Within ML-DFT (r2SCAN), V$_{\mathrm{Zr}}^{0}$ in ordered Zr$_{0.6}$Ti$_{0.4}$ (C2/c) (zirconium chemical potential at its upper limit) is found to have an E$_{form}$ of 2.4 eV.
V$_{\mathrm{Cr}}^{0}$ in B$_4$CrHf (P$\bar{3}$m1) (chromium chemical potential at its upper limit) was studied in ML-DFT (r2SCAN), where its E$_{form}$ equals 2.1 eV.
A neutral C vacancy in Ti5Ge3C (P63/mcm) (C-rich) was studied in ML-DFT (r2SCAN), where its E$_{form}$ equals 1.2 eV.
V$_{\mathrm{Ag}}^{0}$ in Ag$_3$Na$_6$S$_4$SbTa$_2$Te$_8$ (Fddd) (silver chemical potential at its upper limit) was studied in ML-r2SCAN+rVV10, where its E$_{form}$ equals 1.0 eV.
Within ML-DFT (r2SCAN), V$_{\mathrm{N}}^{0}$ in N$_{12}$Ti$_{11}$ (P$\bar{1}$) (nitrogen chemical potential at its upper limit) is found to have an E$_{form}$ of 2.9 eV.
Within ML-r2SCAN+rVV10, V$_{\mathrm{Te}}^{0}$ in Bi$_2$SeTe$_2$ (R$\bar{3}$m) (tellurium chemical potential at its upper limit) is found to have an E$_{form}$ of 1.9 eV.
V$_{\mathrm{Te}}^{0}$ in PtRhTe$_4$ (P2/m) (tellurium chemical potential at its upper limit) was studied in ML-DFT (r2SCAN), where its E$_{form}$ equals 1.8 eV.
Within ML-DFT (r2SCAN), V$_{\mathrm{Ba}}^{0}$ in Ba$_2$CaMg$_2$ (P4/mbm) (barium chemical potential at its upper limit) is found to have an E$_{form}$ of 1.3 eV.
Within ML-DFT (r2SCAN), a neutral Ge vacancy in MgSc2Ge (R-3m) (Ge-rich) is found to have an E$_{form}$ of 2.9 eV.
V$_{\mathrm{Se}}^{0}$ in Ag$_2$Cd$_3$Se$_5$Sr (F$\bar{4}$3m) (selenium chemical potential at its upper limit) was studied in ML-r2SCAN+rVV10, where its E$_{form}$ equals 2.2 eV.
V$_{\mathrm{O}}^{0}$ in As$_2$O$_7$Zr (P2$_1$/c) (oxygen chemical potential at its upper limit) was studied in ML-DFT (r2SCAN), where its E$_{form}$ equals 2.4 eV.
Within ML-DFT (r2SCAN), V$_{\mathrm{Te}}^{0}$ in Ac$_2$OTe$_2$ (C2/m) (tellurium chemical potential at its upper limit) is found to have an E$_{form}$ of 3.9 eV.
Within ML-DFT (r2SCAN), V$_{\mathrm{As}}^{0}$ in AsN$_3$Y$_2$ (Cm) (arsenic chemical potential at its upper limit) is found to have an E$_{form}$ of 2.0 eV.
V$_{\mathrm{O}}^{0}$ in Co$_2$O$_8$P$_2$Sr (P$\bar{1}$) (oxygen chemical potential at its upper limit) was studied in ML-DFT (r2SCAN), where its E$_{form}$ equals 4.5 eV.
Within ML-r2SCAN+rVV10, V$_{\mathrm{Pd}}^{0}$ in NiPd$_2$Te$_2$ (P6$_3$/mmc) (palladium chemical potential at its upper limit) is found to have an E$_{form}$ of 0.3 eV.
V$_{\mathrm{S}}^{0}$ in Cs$_2$PaS$_6$U$_2$ (C2/m) (sulfur chemical potential at its upper limit) was studied in ML-r2SCAN+rVV10, where its E$_{form}$ equals 4.9 eV.